{"compound": "AgFe3O5", "space_group": "Pna2_1, #33", "system": "at 300 K", "method": "ML-DFT (r2SCAN)", "median heat-carrier speed [km s⁻¹]": 2.12}
{"compound": "BaCo2(P2O7)2", "space_group": "P-1, #2", "system": "at 300 K", "method": "ML-r2SCAN+U", "median heat-carrier speed [km s⁻¹]": 2.63}
{"compound": "SrSm2Fe2O7", "space_group": "I4/mmm", "system": "at 300 K", "method": "ML-DFT (r2SCAN)", "median heat-carrier speed [km s⁻¹]": 3.03}
{"compound": "KScP4O12", "space_group": "F-43m, #216", "system": "at 300 K", "method": "ML-DFT (r2SCAN)", "median heat-carrier speed [km s⁻¹]": 2.38}
{"compound": "Ag6CoO4", "space_group": "P4_2/nmc, #137", "system": "at 300 K", "method": "ML-r2SCAN+U", "median heat-carrier speed [km s⁻¹]": 1.44}
{"compound": "Cu2MgSiTe3S", "space_group": "Cm, #8", "system": "at 300 K", "method": "ML-r2SCAN+rVV10", "median heat-carrier speed [km s⁻¹]": 2.07}
{"compound": "OsSbS", "space_group": "P21/c", "system": "at 300 K", "method": "ML-DFT (r2SCAN)", "median heat-carrier speed [km s⁻¹]": 2.82}
{"compound": "ordered GaSb0.5As0.5", "space_group": "I-42d, #122", "system": "at 300 K", "method": "ML-DFT (r2SCAN)", "median heat-carrier speed [km s⁻¹]": 2.38}
{"compound": "olivine-type NaSmGeO4", "system": "at 300 K", "method": "ML-DFT (r2SCAN)", "median heat-carrier speed [km s⁻¹]": 2.62}
{"compound": "TlCo3S5", "space_group": "C2/m", "system": "at 300 K", "method": "ML-DFT (r2SCAN)", "median heat-carrier speed [km s⁻¹]": 2.15}
{"compound": "Pd2Sc2O7", "space_group": "Fd-3m", "system": "at 300 K", "method": "ML-DFT (r2SCAN)", "median heat-carrier speed [km s⁻¹]": 4.36}
{"compound": "Al3BC3", "space_group": "Pnma, #62", "system": "at 300 K", "method": "ML-DFT (r2SCAN)", "median heat-carrier speed [km s⁻¹]": 5.30}
{"compound": "pyrochlore In2Mn2O7", "system": "at 300 K", "method": "ML-r2SCAN+U", "median heat-carrier speed [km s⁻¹]": 3.39}
{"compound": "SrEu2V2O8", "space_group": "R-3m", "system": "at 300 K", "method": "ML-DFT (r2SCAN)", "median heat-carrier speed [km s⁻¹]": 2.24}
{"compound": "MgMnWO6", "space_group": "P-31c", "system": "at 300 K", "method": "ML-r2SCAN+U", "median heat-carrier speed [km s⁻¹]": 3.18}
{"compound": "BaCaMgWO6", "space_group": "F-43m, #216", "system": "at 300 K", "method": "ML-DFT (r2SCAN)", "median heat-carrier speed [km s⁻¹]": 2.58}
{"compound": "Ba3Ge4P6", "space_group": "P2_1/m, #11", "system": "at 300 K", "method": "ML-DFT (r2SCAN)", "median heat-carrier speed [km s⁻¹]": 1.97}
{"compound": "La16LuSc8Fe7O48", "space_group": "P-4, #81", "system": "at 300 K", "method": "ML-r2SCAN+U", "median heat-carrier speed [km s⁻¹]": 3.14}
{"compound": "Bi2MgTiO6", "space_group": "P63/mmc", "system": "at 300 K", "method": "ML-DFT (r2SCAN)", "median heat-carrier speed [km s⁻¹]": 2.45}
{"compound": "Ca3La2Si3B4O18", "space_group": "R-3, #148", "system": "at 300 K", "method": "ML-DFT (r2SCAN)", "median heat-carrier speed [km s⁻¹]": 3.32}
{"compound": "AcPr7Ni7RuO32", "space_group": "P1, #1", "system": "at 300 K", "method": "ML-r2SCAN+U", "median heat-carrier speed [km s⁻¹]": 2.81}
{"compound": "DyVO4", "space_group": "C2/c", "system": "at 300 K", "method": "ML-DFT (r2SCAN)", "median heat-carrier speed [km s⁻¹]": 2.85}
{"compound": "Tm2TeO6", "space_group": "P4_2/mnm, #136", "system": "at 300 K", "method": "ML-DFT (r2SCAN)", "median heat-carrier speed [km s⁻¹]": 2.87}
{"compound": "MgSe", "space_group": "P6_3mc, #186", "system": "at 300 K", "method": "ML-r2SCAN+rVV10", "median heat-carrier speed [km s⁻¹]": 2.24}
{"compound": "SrFe2F8", "space_group": "I422, #97", "system": "at 300 K", "method": "ML-DFT (r2SCAN)", "median heat-carrier speed [km s⁻¹]": 2.13}
{"compound": "Mn2AlCr3S8", "space_group": "R-3m, #166", "system": "at 300 K", "method": "ML-DFT (r2SCAN)", "median heat-carrier speed [km s⁻¹]": 3.31}
{"compound": "Cd3Fe2Ge3O12", "space_group": "Ia-3d, #230", "system": "at 300 K", "method": "ML-r2SCAN+U", "median heat-carrier speed [km s⁻¹]": 2.89}
{"compound": "Li2RaMg(PO4)2", "space_group": "P-3", "system": "at 300 K", "method": "ML-DFT (r2SCAN)", "median heat-carrier speed [km s⁻¹]": 2.84}
{"compound": "SmCrO3", "space_group": "P-1, #2", "system": "at 300 K", "method": "ML-DFT (r2SCAN)", "median heat-carrier speed [km s⁻¹]": 3.28}
{"compound": "Na10Li5I6N3", "space_group": "P1, #1", "system": "at 300 K", "method": "ML-DFT (r2SCAN)", "median heat-carrier speed [km s⁻¹]": 1.78}
{"compound": "OsSi2P4", "space_group": "Cm, #8", "system": "at 300 K", "method": "ML-DFT (r2SCAN)", "median heat-carrier speed [km s⁻¹]": 3.96}
{"compound": "AgScZrSe4", "space_group": "Imma, #74", "system": "at 300 K", "method": "ML-DFT (r2SCAN)", "median heat-carrier speed [km s⁻¹]": 1.82}